Predictions of a model fitted to DFT for possibly hypothetical materials

- TiSi<sub>2</sub>/N-terminated diamond(111) interface: ML-r2SCAN with HSE06 band edges (remark: this method failed a lab check) n-SBH 1.67 eV
- Pt<sub>3</sub>Sn/GaSb(110) interface: ML-r2SCAN with HSE06 band edges (remark: this method failed a lab check) n-SBH 0.40 eV
- HfRh3 on CdSe(000-1): ML-r2SCAN with HSE06 band edges (remark: this method failed a lab check) n-SBH 0.12 eV
- PtAl<sub>2</sub>/ZnO(10-10) interface: ML-r2SCAN with HSE06 band edges (remark: this method failed a lab check) n-SBH -0.25 eV
- CaAg/Si(100) interface, with interfacial P: ML-r2SCAN with HSE06 band edges (remark: this method failed a lab check) n-SBH 0.20 eV
- ScZn/InAlP<sub>2</sub>(001) interface: ML-r2SCAN with HSE06 band edges (remark: this method failed a lab check) n-SBH 0.84 eV
- Ni<sub>3</sub>B/InAlAs<sub>2</sub>(001) interface: ML-r2SCAN with HSE06 band edges (remark: this method failed a lab check) n-SBH 0.64 eV
- Zr2Rh on diamond(111): ML-r2SCAN with HSE06 band edges (remark: this method failed a lab check) n-SBH 4.10 eV
- Rh<sub>2</sub>P/GaN(000-1) interface: ML-r2SCAN with HSE06 band edges (remark: this method failed a lab check) n-SBH 1.43 eV
- Zr<sub>3</sub>Si<sub>2</sub>/InGaAs<sub>2</sub>(001) interface: ML-r2SCAN with HSE06 band edges (remark: this method failed a lab check) n-SBH -0.08 eV
- WNi<sub>4</sub>/diamond(100) interface: ML-r2SCAN with HSE06 band edges (remark: this method failed a lab check) n-SBH 4.43 eV
- IrGa/AlN(0001) interface: ML-r2SCAN with HSE06 band edges (remark: this method failed a lab check) n-SBH 2.79 eV
- AuPb<sub>2</sub>/InAlP<sub>2</sub>(110) interface: ML-r2SCAN with HSE06 band edges (remark: this method failed a lab check) n-SBH 1.31 eV
- Nb5Si3 on 6H-SiC(0001): ML-r2SCAN with HSE06 band edges (remark: this method failed a lab check) n-SBH 1.03 eV
- ScIn<sub>3</sub>/ZnS(001) interface: ML-r2SCAN with HSE06 band edges (remark: this method failed a lab check) n-SBH 0.83 eV
- Os/6H-SiC(000-1) interface: ML-r2SCAN with HSE06 band edges (remark: this method failed a lab check) n-SBH 0.93 eV
- HfSi<sub>2</sub>/SiGe(110) interface: ML-r2SCAN with HSE06 band edges (remark: this method failed a lab check) n-SBH 0.67 eV
- AgZn/AlN(10-10) interface: ML-r2SCAN with HSE06 band edges (remark: this method failed a lab check) n-SBH 2.88 eV
- LaCo5 on Si(111), with segregated Sb: ML-r2SCAN with HSE06 band edges (remark: this method failed a lab check) n-SBH 0.37 eV
- BaSi6 on 4H-SiC(0001): ML-r2SCAN with HSE06 band edges (remark: this method failed a lab check) n-SBH 0.91 eV
- Hf<sub>4</sub>CuSi<sub>4</sub>/O-terminated diamond(111) interface: ML-r2SCAN with HSE06 band edges (remark: this method failed a lab check) n-SBH 2.94 eV
- ScGe on c-BN(001): ML-r2SCAN with HSE06 band edges (remark: this method failed a lab check) n-SBH 3.41 eV
- TaCr<sub>2</sub>/SiGe(110) interface: ML-r2SCAN with HSE06 band edges (remark: this method failed a lab check) n-SBH 0.63 eV
- ZrAl<sub>3</sub>/ZnO(000-1) interface: ML-r2SCAN with HSE06 band edges (remark: this method failed a lab check) n-SBH -0.09 eV